# Properties predicted by machine learning for known or invented materials

Task: estimate the ML-DFT (r2SCAN) result for Ga5Mg in P-62m, #189.
Answer: B0 59 GPa

Q: What does ML-DFT (r2SCAN) give for Hf3NiAu2Cr3 in P1, #1?
A: The B0 is 135 GPa.

Task: estimate the ML-r2SCAN+U result for cupric sulfate in P2_1/m, #11.
Answer: high-frequency dielectric constant 3.2

Q: What does ML-DFT (r2SCAN) give for a neutral Ir vacancy in CuIr6P4 in Im-3m, #229 (iridium chemical potential at its upper limit)?
A: The E_f is 0.3 eV.

Task: estimate the ML-DFT (r2SCAN) result for a-Te0.61Sc0.39O1.8 (remark: a learned potential made the glass).
Answer: static relative permittivity 18

Q: What does ML-r2SCAN+rVV10 with HSE06 band edges give for AgMg (110)/titanium dioxide (101) (anatase structure)?
A: The Ec − EF at the interface is 0.1 eV.

Q: What does ML-r2SCAN+rVV10 give for KTlGeSe5 in C2/c, #15?
A: The estimated bandgap energy is 0.9 eV.

Task: estimate the ML-r2SCAN+rVV10 result for a-TeGeSiOx (Te:Ge:Si = 70:24:6) (remark: a learned potential made the glass).
Answer: density 5.1 g cm⁻³

Task: estimate the ML-r2SCAN+rVV10 result for RbSbSeS in P-1, #2.
Answer: me* 0.7 m0

Q: What does ML-r2SCAN+rVV10 with HSE06 band edges give for a tetragonal calcium molybdate (112)/cubic silicon (100) junction, lattice match 2?
A: The valence band offset Ev(CaMoO4) − Ev(Si) is -4.1 eV.

Task: estimate the ML-DFT (r2SCAN) result for Sc6Fe18Ge11 in Immm.
Answer: modulus of rigidity (G) 67 GPa

Q: What does ML-DFT (r2SCAN) give for Mg3ScIn16Rh20 in Immm?
A: The modulus of rigidity (G) is 73 GPa.

Task: estimate the ML-DFT (r2SCAN) result for Cu3Ge2SeF12 in C2/c, #15.
Answer: me* 15 m0

Task: estimate the ML-DFT (r2SCAN) result for Cs3In4Bi4 in C2/m, #12.
Answer: resistivity ρ at 300 K 201 μΩ cm

Task: estimate the ML-DFT (PBEsol) result for Cu3Ga3SiSe8 in P-4, #81.
Answer: modulus of rigidity (G) 30 GPa

Q: What does ML-r2SCAN+rVV10 give for K3HBrCl in P2_1/m, #11?
A: The hole effective mass is 10 m0.